{"compound": "NiSb on ZnO(0001)", "method": "ML-r²SCAN with HSE06 band edges", "remark": "this method failed a lab check", "n-type Schottky barrier height [eV]": -0.33}